Task: estimate the ML-r2SCAN+rVV10 result for Zn(0001) on BaO(110) (rock salt structure) (remark: this method failed a lab check).
Answer: reversible work per unit area to separate the interface into two free surfaces 1.2 J m⁻²

Q: What does ML-r2SCAN+rVV10 give for TiAl(101) on a rock salt-structured TiN(110) substrate (remark: this method failed a lab check)?
A: The reversible work per unit area to separate the interface into two free surfaces is 3.5 J m⁻².

Q: What does ML-r2SCAN+rVV10 give for CuAu(101) on a ThH2-structured Pt2Si(100) substrate (remark: this method failed a lab check)?
A: The reversible work per unit area to separate the interface into two free surfaces is 2.7 J m⁻².

Q: What does ML-r2SCAN+rVV10 give for Cu3Au(111) on an O-terminated delafossite-structured PdCoO2(0001) substrate (remark: this method failed a lab check)?
A: The reversible work per unit area to separate the interface into two free surfaces is 2.6 J m⁻².

Q: What does ML-r2SCAN+rVV10 give for V(110) on Zr-ended SrZrO3(010) (orthorhombic perovskite structure) (remark: this method failed a lab check)?
A: The reversible work per unit area to separate the interface into two free surfaces is 2.1 J m⁻².

Task: estimate the ML-r2SCAN+rVV10 result for Pd(111) on a MnP-structured NiGe(011) substrate (remark: this method failed a lab check).
Answer: reversible work per unit area to separate the interface into two free surfaces 3.2 J m⁻²

Q: What does ML-r2SCAN+rVV10 give for Ag(111) on an orthorhombic perovskite-structured CaTiO3(100) substrate (remark: this method failed a lab check)?
A: The reversible work per unit area to separate the interface into two free surfaces is 0.7 J m⁻².

Q: What does ML-r2SCAN+rVV10 give for Tl(0001) on MgF2(110) (rutile structure) (remark: this method failed a lab check)?
A: The reversible work per unit area to separate the interface into two free surfaces is 0.4 J m⁻².

Q: What does ML-r2SCAN+rVV10 give for Cu(111) on a B-terminated aluminium diboride-structured NbB2(0001) substrate (remark: this method failed a lab check)?
A: The reversible work per unit area to separate the interface into two free surfaces is 3.5 J m⁻².

Task: estimate the ML-r2SCAN+rVV10 result for Mo(110) on a thortveitite-structured Y2Si2O7(110) substrate (remark: this method failed a lab check).
Answer: reversible work per unit area to separate the interface into two free surfaces 1.3 J m⁻²

Q: What does ML-r2SCAN+rVV10 give for Rh(001) on a lithium metasilicate-structured Li2SiO3(100) substrate (remark: this method failed a lab check)?
A: The reversible work per unit area to separate the interface into two free surfaces is 0.8 J m⁻².

Q: What does ML-r2SCAN+rVV10 give for Nb(110) on TaN-ended TaN(11−21) (ε-TaN structure) (remark: this method failed a lab check)?
A: The reversible work per unit area to separate the interface into two free surfaces is 3.8 J m⁻².

Q: What does ML-r2SCAN+rVV10 give for Re(0001) on Nb-ended NbB2(0001) (aluminium diboride structure) (remark: this method failed a lab check)?
A: The reversible work per unit area to separate the interface into two free surfaces is 5.8 J m⁻².

Q: What does ML-r2SCAN+rVV10 give for CuZn(110) on ZnAl2O4(001) (spinel structure) (remark: this method failed a lab check)?
A: The reversible work per unit area to separate the interface into two free surfaces is 0.7 J m⁻².

Q: What does ML-r2SCAN+rVV10 give for Nb(110) on a rock salt-structured MgO(110) substrate (remark: this method failed a lab check)?
A: The reversible work per unit area to separate the interface into two free surfaces is 2.3 J m⁻².

Q: What does ML-r2SCAN+rVV10 give for Al(111) on a β-YF3-structured YF3(111) substrate (remark: this method failed a lab check)?
A: The reversible work per unit area to separate the interface into two free surfaces is 0.5 J m⁻².

Q: What does ML-r2SCAN+rVV10 give for Os(0001) on a X1 oxyorthosilicate-structured La2SiO5(−101) substrate (remark: this method failed a lab check)?
A: The reversible work per unit area to separate the interface into two free surfaces is 1.2 J m⁻².

Q: What does ML-r2SCAN+rVV10 give for Cu3Au(111) on a cubic perovskite-structured KTaO3(110) substrate (remark: this method failed a lab check)?
A: The reversible work per unit area to separate the interface into two free surfaces is 0.7 J m⁻².

Q: What does ML-r2SCAN+rVV10 give for Zn(0001) on a M′-fergusonite-structured YTaO4(−111) substrate (remark: this method failed a lab check)?
A: The reversible work per unit area to separate the interface into two free surfaces is 0.5 J m⁻².

Q: What does ML-r2SCAN+rVV10 give for La(111) on CaCO3(10−14) (calcite structure) (remark: this method failed a lab check)?
A: The reversible work per unit area to separate the interface into two free surfaces is 0.9 J m⁻².

Q: What does ML-r2SCAN+rVV10 give for Sb(0001) on a zircon-structured ScPO4(100) substrate (remark: this method failed a lab check)?
A: The reversible work per unit area to separate the interface into two free surfaces is 0.3 J m⁻².

Task: estimate the ML-r2SCAN+rVV10 result for CuPd(110) on a sinoite-structured Si2N2O(010) substrate (remark: this method failed a lab check).
Answer: reversible work per unit area to separate the interface into two free surfaces 2.1 J m⁻²

Q: What does ML-r2SCAN+rVV10 give for Rh(001) on an orthorhombic perovskite-structured CaTiO3(001) substrate (remark: this method failed a lab check)?
A: The reversible work per unit area to separate the interface into two free surfaces is 1.5 J m⁻².

Q: What does ML-r2SCAN+rVV10 give for Ba(110) on a rutile-structured ZnF2(110) substrate (remark: this method failed a lab check)?
A: The reversible work per unit area to separate the interface into two free surfaces is 1.7 J m⁻².